Estimated by a model fitted to DFT

Q: What does ML-estimated r2SCAN give for interstitial W in charge state +2 in silicon?
A: The migration barrier is 1.74 eV.

Task: estimate the estimated HSE06 result for B on the Sc site paired with a Sc vacancy in the -3 charge state in Sc2O3 (bixbyite).
Answer: diffusion barrier 2.07 eV

Task: estimate the ML-predicted HSE06 result for Re_i in the +2 charge state in zinc-blende BAs.
Answer: activation energy for migration 2.27 eV

Q: What does ML-r2SCAN give for B_Zr–V_Zr pair, q = -5 in ZrO2 (P21/c) (monoclinic)?
A: The energy barrier for diffusion (excluding formation) is 2.37 eV.

Q: What does ML-predicted r2SCAN give for Cl migration by the interstitial mechanism in LaAlO3 (R-3c) (rhombohedral, charge +3)?
A: The migration barrier is 2.04 eV.

Q: What does surrogate HSE06 give for Au_int in charge state +1 in HfO2 (monoclinic)?
A: The migration enthalpy is 2.43 eV.

Q: What does ML-predicted r2SCAN give for Au-site Cr with an adjacent Au vacancy in fcc Au?
A: The rate-limiting migration barrier is 0.8 eV.

Q: What does estimated r2SCAN give for mobile interstitial As, q = +3 in WSe2 (P63/mmc) (bulk 2H)?
A: The migration barrier is 1.48 eV.

Task: estimate the surrogate r2SCAN result for diffusing Si interstitials in charge state +2 in β-Ga2O3.
Answer: energy barrier for diffusion (excluding formation) 1.03 eV

Task: estimate the ML-estimated r2SCAN result for Ge migration by the vacancy mechanism in ZrN (Fm-3m) (rock-salt, on Zr's site, paired with a vacancy of Zr).
Answer: migration barrier 3.02 eV

Task: estimate the ML-estimated r2SCAN result for Re migration by the vacancy mechanism in TiN (Fm-3m) (rock-salt, on N's site, paired with a vacancy of N).
Answer: migration energy 3.74 eV

Task: estimate the ML-estimated HSE06 result for diffusing La interstitials, q = +1 in 4H-SiC.
Answer: migration barrier 2.26 eV